Estimated by a model fitted to DFT

Q: What does estimated HSE06 give for Se hopping via vacancies in Y3Al5O12 (space group Ia-3d) (garnet, on O's site, paired with a vacancy of O, charge 0)?
A: The hopping barrier for long-range diffusion is 3.65 eV.

Q: What does ML-estimated HSE06 give for the 1NN complex of the Cr interstitial with Si occupying one O site in theta-Al2O3 (space group C2/m)?
A: The binding energy (positive if they attract) (Si_O(0) + Cr_i(+1) → Si_O–Cr_i(+1)) is 1.71 eV.

Q: What does estimated HSE06 give for an interstitial O atom paired with S on the Ge sublattice at nearest-neighbour distance in zinc-blende SiGe (space group F-43m) (an ordered alloy) (remark: shallow levels aren't counted)?
A: The +2/0 charge-state transition energy above the VBM is 0.55 eV.

Q: What does estimated HSE06 give for Cd on In's site next to Nb on In's site in zinc-blende InP (remark: shallow levels aren't counted)?
A: The thermodynamic charge transition level (+1/0) from the valence band is 1.05 eV.